Surrogate-model predictions

Within surrogate r²SCAN+rVV10, Fm-3m TbAs(100) on Pnma SrSnO3(010) (remark: this method failed a lab check: work of separation) is found to have a work of separation of 2.39 J/m².
Within surrogate r²SCAN+rVV10, chalcopyrite-type CuPN2(101) covered by rhombohedral Ca2AsI(10-14) is found to have a work of separation of 2.07 J/m².